Rough figures, taken from calculations and perturbed at random

1. zinc-blende GaAs (F-43m), C_As-In_Ga pair: approximate HSE06 binding energy for C_As(-1) + In_Ga(0) → C_As–In_Ga(-1) 0.03 eV